Surrogate-model predictions

Compound & Functional & Remark & Work of separation [J/m²] \\
\hline
hexagonal Sc5Si3(0001) on rhombohedral YI3(0001) & ML-estimated r²SCAN+rVV10 & this method failed a lab check: work of separation & 0.84 \\
cubic ScPt3(110) on cubic GaAs(110) & ML-estimated r²SCAN+rVV10 & this method failed a lab check: work of separation & 2.69 \\
orthorhombic IrGe(011) on monoclinic MoO2(100) & ML-estimated r²SCAN+rVV10 & - & 1.17 \\
Cmcm ZrTe5(021) on P6/mmm NbB2(0001) & ML-estimated r²SCAN+rVV10 & - & 2.41 \\